{"compound": "orthorhombic Ag3Tl3Se5", "space_group": "#33", "method": "ML-r²SCAN", "Poisson ratio": 0.381}
{"compound": "hexagonal Co6NbGe6", "space_group": "#191", "method": "ML-r²SCAN", "Poisson ratio": 0.256}
{"compound": "hexagonal Bi5Si3O", "space_group": "#193", "method": "ML-r²SCAN", "Poisson ratio": 0.349}
{"compound": "N2Mn3Ga", "space_group": "R-3m", "method": "ML-r²SCAN", "Poisson ratio": 0.203}
{"compound": "tetragonal Zn4CoNi2", "space_group": "#139", "method": "ML-r²SCAN", "Poisson ratio": 0.306}
{"compound": "tetragonal NiY2Si8", "space_group": "#123", "method": "ML-r²SCAN", "Poisson ratio": 0.265}
{"compound": "hexagonal Rh9Pt3Pd9Co3Ga8", "space_group": "#189", "method": "ML-r²SCAN", "Poisson ratio": 0.350}
{"compound": "tetragonal Ga2Cu2La", "space_group": "#139", "method": "ML-r²SCAN", "Poisson ratio": 0.321}
{"compound": "tetragonal Hf2SiPt", "space_group": "#123", "method": "ML-r²SCAN", "Poisson ratio": 0.348}
{"compound": "monoclinic ordered Sc2Se2.5S0.5", "space_group": "#12", "method": "ML-r²SCAN+rVV10", "Poisson ratio": 0.243}
{"compound": "monoclinic GaZn3Tc2Ti2", "space_group": "#8", "method": "ML-r²SCAN", "Poisson ratio": 0.350}
{"compound": "orthorhombic IrCu2Sc", "space_group": "#63", "method": "ML-r²SCAN", "Poisson ratio": 0.363}
{"compound": "C12H8MnRh2S3Sn", "space_group": "P-1", "method": "ML-r²SCAN+rVV10", "Poisson ratio": 0.292}
{"compound": "cubic Be13Sc", "space_group": "#226", "method": "ML-r²SCAN", "Poisson ratio": 0.107}
{"compound": "monoclinic C14H15ClO2", "space_group": "#6", "method": "ML-r²SCAN", "Poisson ratio": 0.312}
{"compound": "tetragonal Ga4Si", "space_group": "#88", "method": "ML-r²SCAN", "Poisson ratio": 0.399}